Formula; Symmetry; Theory; Predicted band gap [eV]
ZnSiSe; Pmn21; ML-r2SCAN; 1.24
La2SiTe; Cmcm, no. 63; ML-r2SCAN; 0.00
Cu3VZr2; Pmmm, no. 47; ML-r2SCAN; 0.00
PtAgZnIn; C2/m; ML-r2SCAN; 0.00
Ag2Hf3In3Zr; P-62m, no. 189; ML-r2SCAN; 0.00
AuGePd5; P4/mmm, no. 123; ML-r2SCAN; 0.00
Pd2Fe2O7; P2/m; ML-r2SCAN; 0.54
O6PdTiW; P-31c, no. 163; ML-r2SCAN+U; 1.74